Rough figures, taken from calculations and perturbed at random

## alpha-Al2O3 (space group R-3c), Ti on Al's site next to Zn on Al's site
approximate HSE results
binding energy Eb ((Ti_Al-Zn_Al)^0 from Ti_Al^+ + Zn_Al^-, energy released on pairing): 0.47 eV

## baddeleyite-type hafnium dioxide, V_O–Mg_Hf center
approximate HSE results
remark: the host may rearrange around Mg_Hf–v_O(+2)
binding energy Eb ((Mg_Hf-V_O)^2+ from Mg_Hf^0 + V_O^2+, energy released on pairing): 1.1 eV

## zincblende gallium(III) arsenide, Se_As–S_As center
approximate HSE results
remark: the host may rearrange around S_As–Se_As(0)
binding energy Eb ((S_As-Se_As)^0 from S_As^+ + Se_As^+ + 2 e⁻, energy released on pairing): -0.34 eV